Calculated results with some random noise added

When a hydrogen–vacancy defect pair ($\mathrm{H_{i}}$–$\mathrm{v_{Ga}}$) in gallium antimonide (GaSb) is calculated with approximate HSE06, the (-1/-2) level's depth below the conduction band minimum is 0.68 eV.
We ran approximate HSE06 on an oxygen–germanium defect pair ($\mathrm{O_{C}}$–$\mathrm{Ge_{C}}$) in carbon (C) in Fd-3m and found that its (+2/+1) level's depth below the conduction band minimum is 5.1 eV.
When an oxygen–aluminum defect pair ($\mathrm{O_{i}}$–$\mathrm{Al_{Si}}$) in 4H-silicon carbide in P6$_3$mc is calculated with approximate HSE06, the (0/-1) level's depth below the conduction band minimum is 1.46 eV.
When a vacancy–fluorine defect pair ($\mathrm{v_{Si}}$–$\mathrm{F_{O}}$) in zirconium silicate (ZrSiO$_4$) in I4$_1$/amd is calculated with approximate HSE06 (remark: F_O–v_Si can rearrange into a lower defect), the (0/-3) level's depth below the conduction band minimum is 3.65 eV.
When a fluorine–lithium defect pair ($\mathrm{F_{i}}$–$\mathrm{Li_{Zn}}$) in IGZO (InGaZnO$_4$) in P2/m (atomically ordered alloy) is calculated with approximate HSE06 (remark: Li_Zn–F_i(0) can rearrange into a lower defect; Li_Zn–F_i can rearrange into a lower defect), the (0/-1) level's depth below the conduction band minimum is 1.79 eV.
When Ca vacancy in CaF2 in Fm-3m is calculated with approximate HSE06, the (-1/-2) level's depth below the conduction band minimum is 7.82 eV.
We ran approximate HSE06 on a gallium–carbon defect pair ($\mathrm{Ga_{i}}$–$\mathrm{C_{O}}$) in beta-gallium oxide in C2/m and found that its (+3/+1) level's depth below the conduction band minimum is 2.84 eV.
We ran approximate HSE06 on an iron–boron defect pair ($\mathrm{Fe_{i}}$–$\mathrm{B_{Si}}$) in silicon (Si) and found that its (+1/0) level's depth below the conduction band minimum is 0.56 eV.
When a fluorine–carbon defect pair ($\mathrm{F_{N}}$–$\mathrm{C_{Ga}}$) in gallium nitride (GaN) is calculated with approximate HSE06, the (+3/+2) level's depth below the conduction band minimum is 0.92 eV.
When a chlorine–chlorine defect pair ($\mathrm{Cl_{Se}}$–$\mathrm{Cl_{Se}}$) in 2H-tungsten diselenide is calculated with approximate HSE06, the (0/-1) level's depth below the conduction band minimum is -0.01 eV.
When an oxygen dopant on a phosphorus site in gallium phosphide (GaP) is calculated with approximate HSE06, the (+1/0) level's depth below the conduction band minimum is 0.88 eV.
When a carbon–carbon defect pair ($\mathrm{C_{O}}$–$\mathrm{C_{Al}}$) in sapphire (alumina) is calculated with approximate HSE06 (remark: the host may rearrange around C_Al–C_O(+7); C_Al–C_O(+7) may not be converged; C_Al–C_O(+5) may not be converged; the host may rearrange around C_Al–C_O(+5); a level of C_Al–C_O may be missing), the (+7/+5) level's depth below the conduction band minimum is 7.86 eV.